A fitted model's guesses for possibly hypothetical materials.

[ML-r²SCAN+rVV10] Rb2PbCl4 (1 0 0) (Pbam): surface energy = 0.26 J/m²
[ML-r2SCAN] Gd8OsGe7O32 (1 -1 2) (P1): surface energy = 0.95 J/m²
[ML-r2SCAN] In4GeSi3 (Pmm2), (001) surface: surface energy = 0.60 J/m²
[ML-r²SCAN+U] MgGa2VO6 (0 3 -2) (P1): surface energy = 1.25 J/m²
[ML-PBEsol] RbNbO2F2 (P1), (001) surface: surface energy = 0.21 J/m²
[ML-r2SCAN] Ta7Fe3B8 (21-31) (P6/mmm): surface energy = 3.32 J/m²
[ML-r²SCAN+U] Y2FeCrO6 (P21/c), (111) surface: surface energy = 1.49 J/m²
[ML-r²SCAN+rVV10] Bi2SiSe4 (10-11) (R-3m): surface energy = 0.35 J/m²